{"formula": "CaScRh2", "sg": "P4/mmm", "xc": "ML-PBEsol with spin–orbit coupling", "ρ(300 K) [μΩ cm]": 5.1}
{"formula": "amorphous Ti82Cu18 oxide", "xc": "ML-DFT (r2SCAN)", "remark": "a learned potential made the glass", "ε(0)": 29.7}
{"formula": "InO2F", "sg": "Cc", "xc": "ML-DFT (r2SCAN)", "remark": "without LO-TO splitting", "highest phonon wavenumber at q = 0 (without LO–TO splitting) [cm⁻¹]": 1067}
{"formula": "RbNa2BiF6", "sg": "R3", "xc": "ML-DFT (r2SCAN)", "hole effective mass mh* [m_0]": 16.7}